Machine-learning estimates, not calculations

[ML-estimated r²SCAN+rVV10] cubic RbH (100) covered by trigonal TiSe2 (0001) (remark: this method failed a lab check: work of separation): work of separation = 0.36 J/m²
[ML-estimated r²SCAN+rVV10] Fm-3m Ca(110) on Cmce BaSiN2(010) (remark: this method failed a lab check: work of separation): work of separation = 0.55 J/m²
[ML-estimated r²SCAN+rVV10] tetragonal TiGa3 (101) covered by hexagonal Hf (10-10): work of separation = 3.31 J/m²
[ML-estimated r²SCAN+rVV10] rhombohedral Bi (0001) covered by tetragonal Ti5Si4 (100): work of separation = 1.42 J/m²
[ML-estimated r²SCAN+rVV10] Pm-3m LaZn(100) on Cmcm Hf3AlN(001): work of separation = 2.74 J/m²
[ML-estimated r²SCAN+rVV10] cubic TiC (100) covered by WC-type MoP (10-10): work of separation = 1.78 J/m²
[ML-estimated r²SCAN+rVV10] I41md NbP(001) on Pm-3m AuZn(100): work of separation = 3.35 J/m²
[ML-estimated r²SCAN+rVV10] P63/mmc PtSn(10-10) on Fm-3m SrS(100) (remark: this method failed a lab check: work of separation): work of separation = 0.87 J/m²
[ML-estimated r²SCAN+rVV10] cubic YMg (100) covered by hexagonal PtSn (10-10): work of separation = 2.72 J/m²
[ML-estimated r²SCAN+rVV10] F-43m AlAs(100) on Fd-3m ZnGa2O4(100): work of separation = 3.13 J/m²
[ML-estimated r²SCAN+rVV10] TiB (210)/Au (111) interface (remark: this method has passed no lab check, and failed one on pairs that react): work of separation = 2.88 J/m²
[ML-estimated r²SCAN+rVV10] hexagonal NiSb (0001) covered by hexagonal HfB2 (11-20): work of separation = 3.96 J/m²
[ML-estimated r²SCAN+rVV10] rhombohedral GeTe (11-20) covered by tetragonal AgInS2 (101): work of separation = 0.49 J/m²
[ML-estimated r²SCAN+rVV10] tetragonal AgGaS2 (101) covered by tetragonal Pd4Se (001) (remark: this method failed a lab check: work of separation): work of separation = 1.77 J/m²
[ML-estimated r²SCAN+rVV10] ZnAl2O4 (001)/Ni (001) interface (remark: this method failed a lab check: a work of adhesion's change between two substrates): work of separation = 1.57 J/m²
[ML-estimated r²SCAN+rVV10] cubic antiperovskite Ca3PN (110) covered by fcc Cu (110) (remark: this method failed a lab check: work of separation): work of separation = 1.8 J/m²